ML estimates for known or invented materials:

ML-DFT (r2SCAN) run on CaGeO3 (calcium metagermanate) (space group P-1), Ca–Ge antisite pair, charge: 0 finished: energy to exchange two nearby atoms = 3.59 eV